Neural-network predictions for known or invented materials (not calculations).

ML-r2SCAN+rVV10 gives a (001)-oriented surface of GeSeO₄ (P2₁, No. 4) a γ_surf of 0.31 J/m².